ML estimates for possibly hypothetical materials:

β-AlGaO3/β-AlIn0.25Ga0.75O3 heterostructure on a (010) β-Ga2O3 substrate / an ML model of a dielectric-dependent hybrid with spin–orbit coupling (remark: this method failed a lab check) / hole barrier from β-AlGaO3 into β-AlIn0.25Ga0.75O3: 0.08 eV
Y2NbO4 (space group Pbam) / ML-r²SCAN / electron effective mass m*: 1.27 m_0
tetragonal O5SSn2 (space group P-42_1c, No. 114), antimony incorporated on the tin sublattice, under the most favorable growth conditions for the defect / ML-r²SCAN with HSE06 band edges (remark: further charges may be stable) / defect formation energy at mid-gap: 0.85 eV
Au(111) on LiGaO2(100) (β-NaFeO2 structure) / ML-r²SCAN+rVV10 with HSE06 band edges / n-type barrier height: 2.41 eV
amorphous Hf66Si21Al13 oxynitride with 52% N / ML-r²SCAN+rVV10 (remark: a learned potential made the glass) / E_form: -2.44 eV per atom
V3Mn4Si (space group R-3m) / ML-r²SCAN / room-temperature resistivity: 30.1 micro-ohm cm
orthorhombic BeCuTa (space group Pnma, No. 62) / ML-r²SCAN, quasi-harmonic to first order / r2SCAN-calculated average linear thermal expansivity at room temperature: 7.7 ppm/°C
PbTi0.25Ge0.75O3/Ba0.5Sr0.5Ti0.25Ge0.75O3 heterostructure on a (001) NaSbO3 substrate / an ML model of a dielectric-dependent hybrid with spin–orbit coupling (remark: this method failed a lab check) / electron barrier from PbTi0.25Ge0.75O3 into Ba0.5Sr0.5Ti0.25Ge0.75O3: 0.25 eV
trigonal Dy4O5S (space group P-3m1, No. 164), chromium incorporated on the dysprosium sublattice / ML-DD-RSH-CAM (remark: further charges may be stable; 4f levels left out) / trap level Et − Ev (0/1+): 0.91 eV
In0.8125Ga0.1875As/In0.4375Al0.5625As heterostructure on a (110) Ge substrate / ML-HSE06 with spin–orbit coupling (remark: this method failed a lab check) / electron barrier from In0.8125Ga0.1875As into In0.4375Al0.5625As: 0.59 eV
melt-quenched amorphous Ge57Si17Se26 (at.%) / ML-r²SCAN+rVV10 (remark: a learned potential made the glass) / mass density (ρ): 4.57 g/cc
orthorhombic CuGeO3 (space group Pbca, No. 61), gallium incorporated on the copper sublattice / ML-r²SCAN with HSE06 band edges (remark: further charges may be stable) / trap level Et − Ev (1−/0): 3.62 eV